Surrogate-model predictions

| Formula | Theory | Remark | Work of separation [J/m²] |
|---|---|---|---|
| Pm-3m ErMg(110) on Ama2 Sr2SnS4(100) | ML-estimated r2SCAN+rVV10 | this method failed a lab check: work of separation | 1.7 |